Output of a DFT surrogate.

We ran ML-DFT (r2SCAN) on Ta4Cd2SiRuO18 (space group No. 44) (remark: without LO-TO splitting) and found that its highest Γ-point phonon frequency is 1001 cm^-1.

We ran ML-DFT (r2SCAN) on Y3ScO6 (space group No. 148) (remark: without LO-TO splitting) and found that its highest Γ-point phonon frequency is 634 cm^-1.

We ran ML-r2SCAN+U on Cs2CoF4 (space group I4/mmm) (remark: without LO-TO splitting) and found that its highest Γ-point phonon frequency is 376 cm^-1.

When Sr2CrO3F4 (space group No. 9) is calculated with ML-DFT (r2SCAN) (remark: without LO-TO splitting), the highest Γ-point phonon frequency is 1029 cm^-1.

When Sm2Te4O11 (space group P321) is calculated with ML-DFT (r2SCAN) (remark: without LO-TO splitting), the highest Γ-point phonon frequency is 804 cm^-1.

We ran ML-r2SCAN+U on SrLaMnTaO6 (space group No. 1) (remark: without LO-TO splitting) and found that its highest Γ-point phonon frequency is 763 cm^-1.

When caesium nitrate (space group No. 62) is calculated with ML-DFT (r2SCAN) (remark: without LO-TO splitting), the highest Γ-point phonon frequency is 1430 cm^-1.

When Cs16Bi4Sb9Te3 (space group P-1) is calculated with ML-DFT (r2SCAN) (remark: without LO-TO splitting), the highest Γ-point phonon frequency is 201 cm^-1.

When scandium oxysulphide (space group No. 194) is calculated with ML-DFT (r2SCAN) (remark: without LO-TO splitting), the highest Γ-point phonon frequency is 595 cm^-1.

When CaRh (space group Pm-3m) is calculated with ML-DFT (r2SCAN) (remark: without LO-TO splitting), the highest Γ-point phonon frequency is 192 cm^-1.

When TiSb12Te20 (space group No. 197) is calculated with ML-r2SCANh (remark: without LO-TO splitting), the highest Γ-point phonon frequency is 222 cm^-1.

When Pb4Se3S (space group No. 123) is calculated with ML-r2SCAN+rVV10 (remark: without LO-TO splitting), the highest Γ-point phonon frequency is 162 cm^-1.